* Pu3Sc2Be2CrSi2O18 [C2/m]: ML-DFT-r2SCAN mean electron mass 12.7 electron masses
* tetragonal CaKP3S9 [P4mm]: ML-DFT-r2SCAN mean electron mass 1.96 electron masses
* Ir2O2(CN2) [P-3m1]: ML-DFT-r2SCAN mean electron mass 1.17 electron masses
* MgCd3Se4 [Pmn21]: ML-r2SCAN+rVV10 mean electron mass 0.149 electron masses
* Sr8Pa4Ga3BO24 [P21/c]: ML-DFT-r2SCAN mean electron mass 41 electron masses
* BaLa2Ta2Ga2PbO13 [P-1]: ML-DFT-r2SCAN mean electron mass 1.82 electron masses
* SrCaRuH6 [F-43m]: ML-DFT-r2SCAN mean electron mass 0.75 electron masses
* Si6H13N3O11P2Zn2 [P-1]: ML-r2SCAN+rVV10 mean electron mass 0.89 electron masses
* orthorhombic IBr [Cmcm]: ML-r2SCAN+rVV10 mean electron mass 1.11 electron masses
* Mo2Se·5H2O [Cmcm]: ML-r2SCAN+rVV10 mean electron mass 1.69 electron masses
* cubic HgK2Po [Fm-3m]: ML-r2SCAN+rVV10 mean electron mass 0.31 electron masses
* C16H20Br6N6O2Re [P-1]: ML-r2SCAN+rVV10 mean electron mass 11.0 electron masses
* Sc2S9 [C2/c]: ML-r2SCAN+rVV10 mean electron mass 1.32 electron masses
* monoclinic FrPaV2O8 [C2/m]: ML-DFT-r2SCAN mean electron mass 2.42 electron masses
* rhombohedral Cd4RbP3 [R-3m]: ML-DFT-r2SCAN mean electron mass 0.092 electron masses
* rhombohedral SnIn2MgO6 [R3]: ML-r2SCAN, without spin-orbit coupling, over all directions mean electron mass 0.257 electron masses